| compound | space group | case | functional | formation enthalpy [eV] |
|---|---|---|---|---|
| Mo2AgTmO8 | P2/c, no. 13 | neutral silver monovacancy (VAg), Ag-rich limit | ML-DFT (r2SCAN) | 1.33 |
| Al3Zn2Ag4 | C2/m, no. 12 | neutral silver monovacancy (VAg), Ag-rich limit | ML-DFT (r2SCAN) | 0.36 |
| Al2SrSi2 | P-3m1, no. 164 | neutral strontium monovacancy (VSr), Sr-rich limit | ML-DFT (r2SCAN) | 3.51 |
| NiGe2SiO7 | P2_1, no. 4 | neutral oxygen monovacancy (VO), O-rich limit | ML-r²SCAN+U | 4.02 |
| AlMoSc | Imma, no. 74 | neutral molybdenum monovacancy (VMo), Mo-rich limit | ML-DFT (r2SCAN) | 2.08 |
| Pb5V2CaO5 | P-3m1, no. 164 | neutral calcium monovacancy (v(Ca)), Ca-rich limit | ML-DFT (r2SCAN) | 5.12 |
| Mg2AgGa3 | Cmcm | neutral Ga vacancy, Ga-rich | ML-DFT (r2SCAN) | 0.28 |
| HfSiTe | P-3m1, no. 164 | neutral hafnium monovacancy (VHf), Hf-rich limit | ML-DFT (r2SCAN) | 4.16 |
| Pt3Re | R-3m, no. 166 | neutral platinum monovacancy (VPt), Pt-rich limit | ML-DFT (r2SCAN) | 1.20 |
| SnAs2 | Pbam, no. 55 | neutral arsenic monovacancy (VAs), As-rich limit | ML-r²SCAN+rVV10 | 1.57 |
| CdSO4·H2O | P2_1/c, no. 14 | neutral cadmium monovacancy (VCd), Cd-rich limit | ML-DFT (r2SCAN) | 6.79 |
| BeCdSe2 | P-4m2, no. 115 | neutral selenium monovacancy (VSe), Se-rich limit | ML-hybrid DFT (HSE06) | 2.63 |